Compound & Space group & Case & Functional & Remark & Result \\
\hline
orthorhombic As9P2Rb3 & Pbcn, No. 60 & - & ML-r2SCAN+rVV10 & - & hole eff. mass 2.2 m_0 \\
monoclinic Bi2O4Zn & P21/c, No. 14 & - & ML-DFT (PBEsol) & - & ion-clamped dielectric constant 5.6 \\
C18H10F6 & P-1 & - & ML-r2SCAN+rVV10 & - & B0 12 GPa \\
monoclinic BeLiN & P21/c, No. 14 & Ge-for-N substitution & ML-hybrid DFT (HSE06) & further charges may be stable & E(+1/0) - E_VBM 1.7 eV \\
amorphous Ca39Ba32P29 oxide & - & - & ML-r2SCAN+rVV10 & a learned potential made the glass & ΔEf -3.1 eV per atom \\
R-3m RbLuO2(10-11) on Pm-3m Ca3BiN(110) & - & - & ML-r2SCAN+rVV10 with HSE06 band edges & - & valence band offset ΔEv (positive if lower in Ca3BiN) -4.4 eV \\
hexagonal AuPt & P-6m2, No. 187 & Au and Pt on each other's sites, charge: 0 & ML-DFT (r2SCAN) & - & energy required to interchange two atoms on nearby lattice sites 0.1 eV \\
orthorhombic AsAuS2 & Pnma, No. 62 & (015) surface & ML-r2SCAN+rVV10 & - & specific surface energy 0.3 J/m2 \\
MgS0.5Te0.5/In0.1875Al0.8125As0.6875Sb0.3125 on GaSb(001) & - & - & ML-HSE06 + SOC & this method failed a lab check & valence band offset ΔEv (positive if lower in In0.1875Al0.8125As0.6875Sb0.3125) -1.2 eV \\
Ta0.68Al0.25Y0.07O0.936N0.83 glass & - & - & ML-r2SCAN+rVV10 & a learned potential made the glass & Young's modulus 144 GPa \\
orthorhombic Ru6Sc5Ti & Immm, No. 71 & (110) surface & ML-RPBE & - & electron work function 3.8 eV \\
NaTaO3/KTa0.75Nb0.25O3 on LaAl0.75Sc0.25O3(001) & - & - & an ML model of a dielectric-dependent hybrid + SOC & this method failed a lab check & valence band offset ΔEv (positive if lower in KTa0.75Nb0.25O3) -0.2 eV \\
triclinic AlGe3O9Sc & P-1, No. 2 & - & ML-DFT (r2SCAN) & - & shear modulus μ 118 GPa \\
Tl solute in Ag at 550 K & - & - & ML-DFT (r2SCAN) & - & intergranular segregation free energy -0.2 eV \\
trigonal Ag6Cs4S5 & P31m, No. 157 & - & ML-r2SCAN+rVV10 & without LO-TO splitting & top zone-centre optical mode 333 cm-1 \\
rhombohedral Si12Ta5 & R-3m, No. 166 & - & ML-DFT (r2SCAN) & - & room-temperature resistivity 31 uOhm cm \\
Ge42Sb5Te45S8 glass (at.%) & - & - & ML-r2SCAN with HSE06's shift & a learned potential made the glass; this method failed a lab check & predicted Tauc bandgap Eg 0.4 eV \\
Si2OsTe2 & P21/c & temperature: 300 & ML-r2SCAN+rVV10 & - & κL (avg., isotopically pure, 300 K, r2SCAN-BTE) 17 W/(m K) \\
tetragonal copper aluminum disulfide (CuAlS2) & I-42d, No. 122 & antisite Al on the Cu sublattice, in the growth environment that most promotes this defect & ML-r2SCAN with HSE06 band edges & further charges may be stable & formation energy with the Fermi level at midgap 2.1 eV \\
CsGaHP3O10 & P2/c & (121) surface, from the bulk band edges & ML-DFT (r2SCAN) & - & ionization potential (IP) 8.3 eV \\
orthorhombic HfO12Sr4Ti3 & Cmmm, No. 65 & - & ML-DFT (r2SCAN) & - & predicted energy band gap 2.4 eV \\
SrNb3Br9 & P-1 & - & ML-DFT (r2SCAN) & - & shear modulus μ 9 GPa \\
ScTi gate on a-HfO2 & - & - & ML-DFT (r2SCAN) & a learned potential made the glass & work of adhesion Wad for rigid separation 4.3 J/m2 \\
LaPd3 on AlN(000-1) & - & - & ML-DFT (r2SCAN) & - & interfacial energy 1.6 J/m2 \\
orthorhombic FeC6N2H4I2 & Pmc21, No. 26 & - & ML-hybrid DFT (HSE06) & - & predicted energy band gap 2.3 eV \\
Sr solute in Cu at 400 K & - & - & ML-DFT (r2SCAN) & - & intergranular segregation free energy -2.0 eV \\
trigonal Al10Se18Ta3W & P-3m1, No. 164 & - & ML-r2SCAN+rVV10 & - & B0 36 GPa \\
MgZr2V2 & C2/m & (20-1) surface & ML-DFT (r2SCAN) & - & electron work function 3.6 eV \\
Mg3Al2Si3O12 & Ia-3d & Li on Mg's site & ML-hybrid DFT (HSE06) & further charges may be stable & E(0/−1) - E_VBM 0.8 eV \\
orthorhombic NbTiZn & Fmm2, No. 42 & - & ML-DFT (r2SCAN) & - & B0 138 GPa \\
Si0.51Al0.42B0.07O1.233N0.348 glass & - & - & ML-r2SCAN with HSE06's shift & a learned potential made the glass; this method failed a lab check & predicted Tauc bandgap Eg 5.7 eV \\
Ga2AsP(112) [zincblende (110)] grown on VN(100) & - & - & ML-r2SCAN+rVV10 & this method failed a lab check & ideal work of separation 0.8 J/m2 \\